Surrogate-model predictions

zinc-blende GaSb, 1NN complex of C occupying one Sb site with the I_Sb substitutional defect | estimated HSE06 (remark: shallow levels aren't counted) | ε(+1/-1) above the valence band maximum: 0.71 eV
orthorhombic YF3, W atom at an interstitial site in charge state +1 | ML-predicted HSE06 | kinetic barrier to long-range diffusion: 1.59 eV
4H-SiC (space group P63mc), Cl on C's site next to interstitial N | surrogate HSE06 | binding energy, neutral complex from neutral partners: 2.24 eV
β-Ga2O3, complex of Sn replacing a Ga atom and Sr substituting for Ga | ML-HSE06 | reaction energy gain for Sn_Ga(+1) + Sr_Ga(0) → Sn_Ga–Sr_Ga(+1): 0.11 eV
low quartz (SiO2), nearest-neighbour configuration of Al occupying one Si site and Fe on the Si sublattice | ML-estimated HSE06 (remark: shallow levels aren't counted) | 0/-1 level relative to the VBM: 2.04 eV
monoclinic HfO2, one Cu atom in an interstitial position and the F_i defect on neighbouring sites | ML-estimated HSE06 (remark: shallow levels aren't counted) | +2/+1 thermodynamic level below the CBM: 4.7 eV
monoclinic ZrO2, Co_i-H_i pair | ML-predicted HSE06 | binding energy (positive if they attract) (Fermi level at the host's own trapped hole's level): -0.31 eV
wurtzite BeO (space group P63mc), substitutional Ta on the Be site and the V_Be defect on neighbouring sites | ML-estimated HSE06 (remark: shallow levels aren't counted) | -2/-3 ionization level above the VBM: 8.63 eV
A-La2O3, Al at a La site next to Mn substituting for La | surrogate HSE06 | binding energy with pair and constituents neutral: 0.25 eV
cubic Y2O3 (space group Ia-3), F on O's site next to Ga on O's site | ML-HSE06 | defect-pair binding energy for F_O(+1) + Ga_O(+5) → F_O–Ga_O(+6): -1.07 eV
rutile TiO2, Br on O's site next to interstitial H | surrogate HSE06 | binding energy (positive if they attract) (between neutral defects): -0.06 eV
zinc-blende GaAs (space group F-43m), Ti in place of one Ga atom paired with interstitial F | ML-HSE06 | binding energy (positive if they attract) (Ti_Ga(+1) + F_i(-1) → Ti_Ga–F_i(0)): 0.66 eV
bixbyite In2O3, C_O substitutional defect adjacent to C substituting for In | ML-estimated HSE06 (remark: shallow levels aren't counted) | +2/+1 transition level relative to the CBM (downward): 0.03 eV
α-Al2O3, complex of a Sn_Al substitution and a Be atom at an interstitial site | ML-estimated HSE06 | binding energy of the +3 complex: -0.87 eV
zinc-blende InP, Ga_P-S_P pair | ML-estimated HSE06 | binding energy (attraction positive) for Ga_P(+1) + S_P(+1) → Ga_P–S_P(+2): -0.09 eV
HfZrO4 (space group Pc), nearest-neighbor pair of Ta replacing a Zr atom and a Ta_Hf substitution, an ordered alloy | ML-predicted HSE06 | binding energy of the pair in charge state 0: 0.37 eV
AlAs, diffusing Ta interstitials in the +5 charge state, zinc-blende | ML-r2SCAN | rate-limiting migration barrier: 2.35 eV
HfSiO4 (space group I41/amd), Sr_int^+2, zircon-type | ML-predicted r2SCAN | diffusion barrier: 0.48 eV
SiGe, ordered as zinc blende (the real alloy is random), P substituting for Ge as a nearest neighbour of Ag on the Ge sublattice | ML-HSE06 (remark: shallow levels aren't counted) | thermodynamic +1/0 level above the valence band: 0.13 eV
germanium, F_i defect immediately neighbouring B substituting for Ge | surrogate HSE06 | charge-neutral pair binding energy: 0.96 eV
InGaZnO4 (space group P2/m), Fe interstitial in the first coordination shell of a vacancy left by a missing O atom, an ordered alloy | ML-predicted HSE06 | binding energy of the complex formed via v_O(0) + Fe_i(0) → v_O–Fe_i(0): 0.67 eV
B4 ZnO, one Ag atom in place of a host Zn atom with substitutional Lu on the Zn site as its nearest neighbour | ML-HSE06 | binding energy for all-neutral constituents: 1.95 eV
alpha-GaN, first-neighbour pair formed by a single Fe atom replacing Ga and the Ti_Ga substitutional defect | ML-estimated HSE06 | complex binding energy with E_F at mid-gap: 0.07 eV
CaF2 (space group Fm-3m), vacancy-mediated Sb diffusion, fluorite-type, on Ca's site, paired with a vacancy of Ca, charge +1 | ML-estimated r2SCAN | migration barrier: 2.79 eV